Rough figures, taken from calculations and perturbed at random

Compound; Symmetry; Case; Theory; Remark; Result
4H-silicon carbide; -; Be incorporated on the Si sublattice adjacent to the O interstitial (Be_Si–O_i); approximate HSE06 hybrid DFT; Be_Si–O_i can rearrange into a lower defect; binding energy E_b (isolated defects minus complex) for neutral defects 2.66 eV
rhombohedral lithium tantalate; R3c, no. 161; interstitial F (F_i) diffusion, rhombohedral, +1 charge state; approximate r2SCAN meta-GGA; "The r2SCAN search in 80 sites also met a path whose top is at only about 2.2 eV; At the highest saddle the closed shell isn't the lowest electronic state"; E_m (3D) 2.51 eV
wurtzite AlN; P63mc; Y on Al's site next to Y on Al's site; approximate HSE06 hybrid DFT; -; binding energy E_b (isolated defects minus complex) for Fermi level at the valence band maximum 0 eV
CaF2; Fm-3m; Y on Ca's site next to Y on Ca's site; approximate HSE06 hybrid DFT; -; binding energy E_b (isolated defects minus complex) for Y_Ca^{•} + Y_Ca^{•} ⇌ (Y_Ca–Y_Ca)^{••} -1.05 eV
monoclinic hafnium oxide; -; S incorporated on the O sublattice adjacent to a Hf vacancy (S_O–V_Hf); approximate HSE06 hybrid DFT; "S_O–v_Hf can rearrange into a lower defect; v_Hf(-4) may not be converged"; binding energy E_b (isolated defects minus complex) for Fermi level at the conduction band minimum 1.54 eV
silicon; -; In on a lattice site adjacent to Zn on a lattice site (In_Si–Zn_Si); approximate HSE06 hybrid DFT; -; binding energy E_b (isolated defects minus complex) for neutral defects 1.35 eV
monoclinic IGZO; P2/m, no. 10; Si incorporated on the Ga sublattice adjacent to Sn incorporated on the In sublattice (Si_Ga–Sn_In), ordered alloy; approximate HSE06 hybrid DFT; -; binding energy E_b (isolated defects minus complex) for neutral defects 0.03 eV
CuAu-I ordered In0.5Ga0.5As; P-4m2, no. 115; Be incorporated on the Ga sublattice adjacent to C incorporated on the As sublattice (Be_Ga–C_As), ordered alloy; approximate HSE06 hybrid DFT; -; binding energy E_b (isolated defects minus complex) for Be_Ga′ + C_As′ ⇌ (Be_Ga–C_As)′′ -0.52 eV
tetragonal hafnium silicate; I41/amd, no. 141; interstitial B (B_i) diffusion, zircon-type, -1 charge state; approximate r2SCAN meta-GGA; -; barrier to migration in the [0 1 0] direction 1.55 eV
gallium nitride; -; Al incorporated on the Ga sublattice adjacent to the Be interstitial (Al_Ga–Be_i); approximate HSE06 hybrid DFT; at or just beyond a band edge in HSE06; (+/2+) double donor level above the valence band 3.28 eV
monoclinic ordered Hf0.5Zr0.5O2; Pc, no. 7; Al incorporated on the Zr sublattice adjacent to Ti incorporated on the Hf sublattice (Al_Zr–Ti_Hf), ordered alloy; approximate HSE06 hybrid DFT; -; binding energy E_b (isolated defects minus complex) for Al_Zr′ + Ti_Hf′ ⇌ (Al_Zr–Ti_Hf)′′ 0.33 eV
zinc blende Si0.5Ge0.5; -; Ga incorporated on the Si sublattice adjacent to Ga incorporated on the Si sublattice (Ga_Si–Ga_Si), ordered alloy; approximate HSE06 hybrid DFT; -; binding energy E_b (isolated defects minus complex) for Ga_Si′ + Ga_Si′ + h⁺ ⇌ (Ga_Si–Ga_Si)′ 0.24 eV
tetragonal zirconium silicate; I41/amd, no. 141; P incorporated on the Si sublattice adjacent to a Zr vacancy (P_Si–V_Zr); approximate HSE06 hybrid DFT; P_Si–v_Zr can rearrange into a lower defect; (3-/-) transition level above the valence band 1.58 eV
gallium phosphide; -; interstitial Ca (Ca_i) diffusion, +2 charge state; approximate r2SCAN meta-GGA; -; E_m (3D) 1.27 eV
β-gallium oxide; -; In incorporated on the Ga sublattice adjacent to N incorporated on the O sublattice (In_Ga–N_O); approximate HSE06 hybrid DFT; -; (0/+) donor level above the valence band 1.1 eV
cubic nickel disilicide; Fm-3m, no. 225; vacancy-mediated In diffusion on the Ni sublattice, fluorite-type; approximate r2SCAN meta-GGA; In r2SCAN the search met a form with two or more host atoms on other elements' sites, 3.3 eV under the path's top; E_m (3D) 3.34 eV